Rough figures, taken from calculations and perturbed at random

Within approximate HSE06, the 1NN complex of the S-on-C substitution with an extra N atom between lattice sites in 4H-SiC (remark: N_i can rearrange into a lower defect) is found to have an energy released by the reaction S_C(+2) + N_i(-1) → S_C–N_i(+1) of 1.22 eV.
Within approximate HSE06, Ba at a site normally held by Hf directly beside one Sn atom in place of a host Hf atom in monoclinic HfO2 (remark: some electrons of Ba_Hf–Sn_Hf(-4) may be the host's own; the host may rearrange around Ba_Hf–Sn_Hf(-4)) is found to have a stabilization energy of the pair in Ba_Hf(-2) + Sn_Hf(-2) → Ba_Hf–Sn_Hf(-4) of -0.69 eV.